Estimated by a model fitted to DFT

Within estimated HSE06, Nb on Hf's site next to Zr on Hf's site in monoclinic HfO2 (remark: shallow levels aren't counted) is found to have a ε(0/-1) − E_V of 4.5 eV.
Within ML-predicted HSE06, a complex of Cl in place of one O atom and a Na atom occupying a Zr site in monoclinic ZrO2 (remark: shallow levels aren't counted) is found to have a transition level for 0/-2 relative to the VBM of 1.57 eV.
Cl substituting for O paired with substitutional Mg on the Zn sublattice in wurtzite ZnO [P63mc] was studied in surrogate HSE06, where its neutral complex dissociation energy equals -0.11 eV.
Within ML-predicted HSE, vacancy-assisted diffusion of substitutional vanadium on Si sites in SiC [No. 216] (3C, -1 charge state) is found to have a migration barrier of 4.8 eV.
Within ML-estimated HSE06, F on O's site next to Ti on Al's site in theta-Al2O3 is found to have a binding energy (Fermi level at the valence band's top) of -0.68 eV.
Within ML-r2SCAN, B(Ga) diffusing via V(Ga) in charge state -1 in GaSb [F-43m] (zinc-blende) is found to have an energy barrier for diffusion (excluding formation) of 2.12 eV.
A complex of a Be atom at an interstitial site and interstitial Na in diamond was studied in estimated HSE06, where its complex binding energy for total charge +2 equals -0.79 eV.
The Nb_W substitutional defect adjacent to F occupying one Se site in 2H-WSe2 [P63/mmc] was studied in ML-HSE06, where its reaction energy gain for F_Se(0) + Nb_W(-1) → F_Se–Nb_W(-1) equals 0.41 eV.
A complex of substitutional I on the N sublattice and Si on the B site in bulk hexagonal BN was studied in ML-estimated HSE06, where its energy released by the reaction I_N(+1) + Si_B(0) → I_N–Si_B(+1) equals 3.15 eV.
Within ML-estimated HSE06, a defect pair of vanadium in an interstitial position and a substitutional N dopant in diamond cubic Si [Fd-3m] is found to have an E_b (positive means attraction) for (N_Si-vanadium_i)^0 from N_Si^- + vanadium_i^+ of 2.27 eV.
C on N's site next to Ta on Ga's site in wurtzite GaN [P63mc] was studied in ML-predicted HSE06, where its E_B (neutral) equals 2.98 eV.
Within surrogate HSE06, interstitial Li beside a Cu_i interstitial in alpha-quartz SiO2 [P3221] is found to have a neutral-state association energy of 4.14 eV.
Mobile interstitial Fe in charge state +1 in AlN [P63mc] (wurtzite) was studied in ML-predicted r2SCAN, where its migration energy equals 1.21 eV.
A complex of substitutional silver on the titanium sublattice and a Li_i interstitial in anatase TiO2 was studied in estimated HSE06, where its binding energy of the complex formed via Ag_Ti(-1) + Li_i(+1) → Ag_Ti–Li_i(0) equals 0.41 eV.
Within surrogate HSE06, the Fe_Ga-Si_Ga pair in β-Ga2O3 is found to have an energy lowering upon pairing, Fe_Ga(-1) + Si_Ga(+1) → Fe_Ga–Si_Ga(0) of 0.47 eV.
Ge in place of one In atom paired with a Cu atom at an interstitial site in bixbyite In2O3 was studied in estimated HSE06, where its binding energy at E_F = the host's own trapped hole's level equals -0.55 eV.
The Ta interstitial carrying total charge +5 in Hf0.5Zr0.5O2 in hafnia's polar orthorhombic form, with Hf and Zr in alternate (001) planes was studied in estimated r2SCAN, where its diffusion barrier equals 2.51 eV.
Within ML-predicted HSE06, a Mg atom occupying a Ga site beside Mg at a Ga site in zinc-blende GaAs [F-43m] is found to have a defect-pair binding energy for Mg_Ga(-1) + Mg_Ga(-1) + h⁺ → Mg_Ga–Mg_Ga(-1) of -0.05 eV.
Ti on Ga's site next to interstitial In in In0.5Ga0.5As, with In and Ga in alternate (001) planes (the real alloy is mostly random) was studied in estimated HSE06, where its equilibrium binding energy at the conduction band's bottom equals 0.22 eV.
Within ML-predicted r2SCAN, the +2 state of mobile interstitial Ta in La2O3 (hexagonal) is found to have an activation energy for migration of 1.72 eV.